Properties predicted by machine learning for real and hypothetical materials (not first-principles results):

formula  method  Ec − EF at the interface [eV]
Cu₃Au (111) on top of PbO (001)  ML-r2SCAN+rVV10 with HSE06 band edges  0.8
Pb(001) on ZnGa2O4(001) (spinel structure)  ML-r2SCAN+rVV10 with HSE06 band edges  0.7
Fe (110) on top of SrF₂ (110)  ML-r2SCAN+rVV10 with HSE06 band edges  3.2
Zr (0001) on top of TiO2-terminated BaTiO₃ (001)  ML-r2SCAN+rVV10 with HSE06 band edges  -0.1
Ir (111) on top of Sc₂Si₂O₇ (110)  ML-r2SCAN+rVV10 with HSE06 band edges  2.5
Cd(0001) on V2O5(001) (shcherbinaite structure)  ML-r2SCAN+rVV10 with HSE06 band edges  0.5
Au (001) on top of BeO (101̄0)  ML-r2SCAN+rVV10 with HSE06 band edges  5.8
Cu₃Au (111) on top of Al₂SiO₅ (101)  ML-r2SCAN+rVV10 with HSE06 band edges  3.0
Ga (010) on top of Nb₂O₅ (111)  ML-r2SCAN+rVV10 with HSE06 band edges  0.4
Ru (0001) on top of KMgF₃ (110)  ML-r2SCAN+rVV10 with HSE06 band edges  3.6
Al (111) on top of LaScO₃ (100)  ML-r2SCAN+rVV10 with HSE06 band edges  1.7
Ni (111) on top of diamond-type C (110)  ML-r2SCAN+rVV10 with HSE06 band edges  4.2
Ta (110) on top of Ta₂O₅ (100)  ML-r2SCAN+rVV10 with HSE06 band edges  0.9
Rh (111) on top of SrF₂ (111)  ML-r2SCAN+rVV10 with HSE06 band edges  3.9
Cu (001) on top of ZnTiO₃ (0001)  ML-r2SCAN+rVV10 with HSE06 band edges  1.8
Pb (111) on top of Sr-terminated SrHfO₃ (101)  ML-r2SCAN+rVV10 with HSE06 band edges  2.8
Ca(111) on In2O3(0001) (corundum structure)  ML-r2SCAN+rVV10 with HSE06 band edges  -0.7
Pt (001) on top of MgO (110)  ML-r2SCAN+rVV10 with HSE06 band edges  3.6
Bi (0001) on top of La-terminated La₂SiO₅ (010)  ML-r2SCAN+rVV10 with HSE06 band edges  2.9
CoAl (110) on top of Hf-terminated SrHfO₃ (101)  ML-r2SCAN+rVV10 with HSE06 band edges  2.6
Sc(0001) on Ti-ended PbTiO3(100) (tetragonal perovskite structure)  ML-r2SCAN+rVV10 with HSE06 band edges  0.2
Ga (010) on top of Al-terminated LiAlO₂ (101)  ML-r2SCAN+rVV10 with HSE06 band edges  2.9
Cu₃Au (111) on top of Sn-terminated CaSnO₃ (010)  ML-r2SCAN+rVV10 with HSE06 band edges  1.5
Ca (001) on top of SrF₂ (110)  ML-r2SCAN+rVV10 with HSE06 band edges  1.4
Cu(001) on CaMoO4(001) (scheelite structure)  ML-r2SCAN+rVV10 with HSE06 band edges  0.5
Bi (0001) on top of Hf-terminated SrHfO₃ (101)  ML-r2SCAN+rVV10 with HSE06 band edges  3.2
Pd (111) on top of ZnF₂ (110)  ML-r2SCAN+rVV10 with HSE06 band edges  1.9
RuAl (110) on top of SrMoO₄ (001)  ML-r2SCAN+rVV10 with HSE06 band edges  0.9
Fe (110) on top of SnO₂ (100)  ML-r2SCAN+rVV10 with HSE06 band edges  -0.4
Nb (110) on top of Sn-terminated SrSnO₃ (010)  ML-r2SCAN+rVV10 with HSE06 band edges  0.1
CuZn(110) on ZnTiO3(10−14) (ilmenite structure)  ML-r2SCAN+rVV10 with HSE06 band edges  1.3
Bi (0001) on top of Ta₃N₅ (011)  ML-r2SCAN+rVV10 with HSE06 band edges  0.0